Sr6Br7Cl5 (Amm2) | ML-r2SCAN+rVV10 | m_h*: 2.87 m₀